Predictions of a model fitted to DFT (not simulated directly)

We ran ML-r2SCAN+rVV10 on LaSeF(101̄0) on top of MgSiN₂(010) (remark: this method failed a lab check) and found that its work of separation is 0.94 J/m².

When Au(111) on top of hexagonal GaN(101̄0) is calculated with ML-r2SCAN+rVV10 (remark: this method failed a lab check), the work of separation is 1.63 J/m².

We ran ML-r2SCAN+rVV10 on rhombohedral MoS₂(0001) on top of SrY₂O₄(101), fit 2 (remark: this method failed a lab check) and found that its work of separation is 0.42 J/m².

We ran ML-r2SCAN+rVV10 on Ba₂OTe(001) on top of Rb₂PtCl₆(100) (remark: this method failed a lab check) and found that its work of separation is 0.19 J/m².

We ran ML-r2SCAN+rVV10 on ZnF₂(100) on top of CaCN₂(011̄2) (remark: this method failed a lab check) and found that its work of separation is 0.96 J/m².

We ran ML-r2SCAN+rVV10 on MgSb₂O₆(100) on top of YN(100) (remark: this method failed a lab check) and found that its work of separation is 1.11 J/m².

We ran ML-r2SCAN+rVV10 on Pt(100) on top of LiCoO₂(101̄4) (remark: this method failed a lab check) and found that its work of separation is 1.93 J/m².

When Ho(101̄0) on top of rhombohedral Al₂O₃(0001) is calculated with ML-r2SCAN+rVV10 (remark: this method failed a lab check), the work of separation is 2.22 J/m².

When P4/mmm CoPt(001) on P63/mmc Ti2AlC(0001) is calculated with ML-r2SCAN+rVV10 (remark: this method failed a lab check), the work of separation is 5.88 J/m².

We ran ML-r2SCAN+rVV10 on Pnma NiSi(011) on Fddd Sc2Se3(001) (remark: this method failed a lab check) and found that its work of separation is 1.07 J/m².

When SnTe(100) on top of cubic ZnS(110) is calculated with ML-r2SCAN+rVV10 (remark: this method failed a lab check), the work of separation is 0.32 J/m².

We ran ML-r2SCAN+rVV10 on Fm-3m BaSe(100) on Pmc21 ScAlN2(100) [wurtzite (11-20)] (remark: this method failed a lab check) and found that its work of separation is 0.82 J/m².